ML estimates for real and hypothetical materials (not first-principles results):

[ML-r2SCAN meta-GGA] SrGaC3 (strontium gallium carbide) (space group No. 194): incompressibility = 109 GPa
[ML-r2SCAN+U] Sr4BiMoO8 (space group C2/m), at 300 K: isotopically pure κ_ph = 1.8 W/m·K
[ML-r2SCAN meta-GGA] ErMnSi (space group Pnma), (001) surface: E_surf = 1.7 J/m^2
[ML-HSE06 hybrid DFT] PtCa2Ta2O10H2 (space group No. 12), (20-1) face, from the bulk band edges: ionization potential = 7.1 eV
[ML-r2SCAN meta-GGA] a-Cu-Zr (16 at.% Zr, balance Cu) (remark: a learned potential made the glass): mass per unit volume = 8.4 g/cc
[ML-r2SCAN+rVV10] AlTiN2 (aluminum titanium nitride) (space group No. 166): shear elastic modulus = 211 GPa
[ML-r2SCAN+D3] non-crystalline Se-As-Si (18 at.% As and 8 at.% Si, balance Se) (remark: a learned potential made the glass): estimated electronic gap not counting tail states = 1.7 eV
[ML-r2SCAN+rVV10 with HSE06 band edges] tetragonal ZrO2(001)/orthorhombic CsPbBr3(010) stack: valence band offset E_v(film) − E_v(substrate) = -2.9 eV